Estimates for ideal, clean interfaces

Crystal; Functional; W_sep [J m⁻²]
V6Si5(011) (Ibam)/Sn(101) (I41/amd) interface; ML-predicted r²SCAN+rVV10; 2.08